Estimated by a model fitted to DFT

Hydrogen in an interstitial position paired with antisite hafnium on the oxygen sublattice in HfZrO4 [Pc] (chemically ordered alloy) was studied in ML-HSE (remark: shallow levels aren't counted), where its (7+/5+) transition level above the valence band equals 2.21 eV.
Yttrium incorporated on the strontium sublattice paired with nitrogen incorporated on the oxygen sublattice in antiferrodistortive SrTiO3 was studied in estimated HSE (remark: shallow levels aren't counted), where its (3+/0) transition level above the valence band equals 1.58 eV.
Carbon in an interstitial position paired with phosphorus incorporated on the tellurium sublattice in cubic CdTe was studied in estimated HSE, where its E_bind (positive = bound) for (P(Te)-C(i))^{+} from P(Te)^{-} + C(i)^{2+} equals 1.7 eV.
Zr on Si's site next to interstitial Cl in Si2N2O [Cmc21] was studied in ML-HSE, where its E_bind (positive = bound) for (Zr(Si)-Cl(i))^{+} from Zr(Si)^{0} + Cl(i)^{+} equals 0.82 eV.
Chromium in an interstitial position paired with selenium incorporated on the phosphorus sublattice in zinc-blende InP [F-43m] was studied in ML-predicted HSE (remark: shallow levels aren't counted), where its (3+/2+) triple donor level above the valence band equals 0.03 eV.
Within ML-HSE, Ca on Ga's site next to interstitial Ni in wurtzite GaN [P63mc] (remark: shallow levels aren't counted) is found to have a (+/0) donor level below the conduction band of 1.72 eV.
Within ML-HSE, tungsten incorporated on the gallium sublattice paired with indium incorporated on the gallium sublattice in cubic GaSb (remark: shallow levels aren't counted) is found to have a (+/0) donor level above the valence band of 0.52 eV.
The antimony–vacancy pair moving on the aluminum sublattice in Al [Fm-3m] (fcc) was studied in ML-estimated r²SCAN, where its migration barrier equals 0.91 eV.
Sodium incorporated on the lanthanum sublattice paired with nitrogen incorporated on the oxygen sublattice in A-type La2O3 was studied in surrogate HSE, where its E_bind (positive = bound) for Fermi energy at the conduction band edge equals -0.44 eV.
Within surrogate HSE, In on Y's site next to Sn on Y's site in cubic Y2O3 [Ia-3] (remark: shallow levels aren't counted) is found to have a (+/−) transition level above the valence band of 3.96 eV.
Beryllium incorporated on the silicon sublattice paired with arsenic incorporated on the carbon sublattice in 4H-SiC [P63mc] was studied in estimated HSE (remark: shallow levels aren't counted), where its (+/0) donor level above the valence band equals 0.24 eV.
Within ML-estimated HSE, sodium in an interstitial position paired with sodium in an interstitial position in c-In2O3 is found to have an E_bind (positive = bound) for Fermi level at the host's own trapped hole's level of -0.23 eV.